Surrogate-model predictions

## beta-Si3N4, B-vacancy pair (B_Si–V_Si)
surrogate hybrid DFT (HSE06) results
binding energy (positive if they attract) (B_Si(0) + v_Si(0) → B_Si–v_Si(0)): 1.29 eV

## θ-Al2O3, complex formed by substitutional Ga on the Al site and an interstitial vanadium atom
surrogate hybrid DFT (HSE06) results
remark: shallow levels aren't counted
transition level below conduction band (0/-1): 0.49 eV

## diamond cubic Si [Fd-3m], Ag-Na pair (Ag_Si–Na_i)
ML-hybrid DFT (HSE06) results
binding energy (positive if they attract) (Ag_Si(0) + Na_i(+1) → Ag_Si–Na_i(+1)): 0.37 eV

## β-Ga2O3 [C2/m], Li on Ga's site next to Si on O's site
ML-predicted hybrid DFT (HSE06) results
binding energy (positive if they attract) (Li_Ga(-2) + Si_O(+4) → Li_Ga–Si_O(+2)): 4.82 eV